Formula; Space group; Method; Density of states at the Fermi level with spin-orbit coupling [per eV per atom]
ZrW5Mo6; Immm, #71; ML-r2SCAN; 0.449